Formula  Functional  Remark  Estimated Tauc gap [eV]
amorphous Ta72Si23Ti5 oxide  ML-r2SCAN with HSE06's shift  a learned potential made the glass; this method failed a lab check  4.73
Se0.6Sb0.25Ge0.15 glass  ML-r2SCAN with HSE06's shift  a learned potential made the glass; this method failed a lab check  1.44
amorphous Ti44Sc33Hf23 oxide  ML-r2SCAN with HSE06's shift  a learned potential made the glass; this method failed a lab check  4.29
Hf0.65Zn0.21Ti0.14O1.79 glass  ML-r2SCAN with HSE06's shift  a learned potential made the glass; this method failed a lab check  4.35